About these data: all values are estimated by a machine-learned model of the named method and are neither calculated nor measured. Some random noise has been added.

Estimated DFT-r2SCAN interfacial work of separation for a film of Sn(100) on Mo<sub>2</sub>N(101) (anti-anatase structure) with 0.38 ML of F at the interface (remark: not checked against measurements): 0.88 J m⁻².
Using estimated r2SCAN+rVV10, we find that the relaxed work of separation (impurity left on the energetically preferred surface) for In(101)/TaN(10-10) (tungsten carbide structure) with 8.9 F atoms per square nanometre between film and substrate (remark: this method has passed no lab check, and failed one on pairs that react) is 1.2 J m⁻².
The estimated r2SCAN+rVV10 value of the relaxed work of separation (impurity left on the energetically preferred surface) for Ru(0001)/TaN(11-20) (ε-TaN structure) with C at a dose of 1.2e15 cm^-2 between film and substrate (remark: this method has passed no lab check, and failed one on pairs that react) is about 2.16 J m⁻².
For La<sub>2</sub>O<sub>3</sub>(0001) (A-type sesquioxide structure) coated with Rh(001), with N at a coverage of 3/4 ML at the boundary (remark: this method failed a lab check: a work of adhesion's change between two substrates), estimated r2SCAN+rVV10 gives the separation energy per unit area (after relaxation, impurity kept on the side that minimizes the energy) as 0.60 J m⁻².
For the work of separation after relaxation for RhSi(110) (FeSi structure) coated with Pb(001), with S at a dose of 5.4e14 cm^-2 at the boundary (remark: this method has passed no lab check, and failed one on pairs that react), the estimated r2SCAN+rVV10 value is 0.6 J m⁻².
The estimated DFT-r2SCAN result for the relaxed interfacial work of separation of Ni(001) on N-terminated TaN(11-21) (ε-TaN structure) with O at a coverage of 2/3 ML between them (remark: not checked against measurements) is about 0.70 J m⁻².
The estimated r2SCAN+rVV10 value of the interfacial work of separation (both surfaces relaxed, impurity retained by the one that binds it more strongly) for VN(110) (rock salt structure) covered first with 4.2 atoms of P per square nanometre and then with Cr(110) (remark: this method has passed no lab check, and failed one on pairs that react) is 2.14 J m⁻².
As for CuZn(110) on Ni<sub>2</sub>B(101) (CuAl2 structure) with Mg at 0.56 monolayer coverage where the two meet (remark: this method has passed no lab check, and failed one on pairs that react), the work of separation (relaxed, with the impurity staying on whichever surface gives the lower energy) with estimated r2SCAN+rVV10 comes out at 2.3 J m⁻².
The interfacial work of separation for In(101) on Nb-terminated Nb<sub>2</sub>AlC(0001) (211 MAX structure) with F at 0.38 monolayer coverage trapped beneath the film (remark: this method has passed no lab check, and failed one on pairs that react), according to estimated r2SCAN+rVV10, is 2.07 J m⁻².
Using estimated DFT-r2SCAN, we find that the impurity-modified work of separation for the Os(0001)/ReB<sub>2</sub>(11-20) (rhenium diboride structure) interface with S at an areal density of 13.4 nm^-2 (remark: not checked against measurements) is 2.4 J m⁻².
Our estimated DFT-r2SCAN estimate of the relaxed work of adhesion for the CuPd(110)/IrO<sub>2</sub>(100) (rutile structure) interface after the addition of 5.9e14 atoms/cm² of Zr (remark: not checked against measurements) is 0.92 J m⁻².
The relaxed film-substrate work of separation that estimated r2SCAN+rVV10 assigns to an interface holding 7.5 atoms/nm² of Al between Cu(111) and YTaO<sub>4</sub>(010) (M′-fergusonite structure) (remark: this method failed a lab check: a work of adhesion's change between two substrates) is 1.21 J m⁻².
